* CdOHF (P4/mmm): ML-r²SCAN+rVV10 rigidity modulus 24.8 GPa
* junction between ZnCdSe (Zn fraction 0.25) and GaAs, pseudomorphic on AlAs0.875Sb0.125(001): ML-HSE06+SOC (remark: this method failed a lab check) conduction band offset (second layer relative to the first layer) 0.39 eV
* Br5Zn6 (Cmmm): ML-r²SCAN+rVV10, from the Fermi surface average plasma frequency 3.27 eV
* TaSrRbSe4 (P2_1/m): ML-DD-RSH-CAM with spin-orbit coupling estimated band gap 3.54 eV
* CdNiF6 (R-3): ML-DFT-HSE06 electronic contribution to the dielectric constant 2.98
* BiCdTlBrF7 (Cmm2): ML-DFT-HSE06 estimated band gap 2.83 eV
* TiHfSr4O8 (P1): ML-DFT-r2SCAN electronic contribution to the dielectric constant 4.05
* Ru(0001) in contact with β-NaFeO2-type MgSiN2(100): ML-r²SCAN+rVV10 with HSE06 band edges Schottky barrier to the conduction band 3.22 eV
* Al2Ag2Mg (Pmmn): ML-DFT-r2SCAN Drude plasma energy ħΩ_p 6.44 eV
* CuSi2Sb3 (Cc), neutral silicon vacancy defect, Si-rich: ML-DFT-r2SCAN E_f 0.98 eV
* CuSr2O3 (001) (Immm), from the bulk band edges: ML-DFT-HSE06 ionisation energy 3.58 eV
* Sn2RhMg4 (Cmmm): ML-DFT-r2SCAN rigidity modulus 27.1 GPa
* RbCaBr3 (Pnma), (210) surface: ML-DFT-r2SCAN specific surface energy 0.23 J/m^2
* Mg2Si3O8 (111) (C2/m), from the bulk band edges: ML-DFT-r2SCAN ionisation energy 7.46 eV
* Gd2CrN2 (I4/mmm): ML-DFT-r2SCAN bulk modulus B0 137 GPa
* Cr (Im-3m), dilute Zr impurity: ML-DFT-r2SCAN solution energy relative to the elemental solute 1.79 eV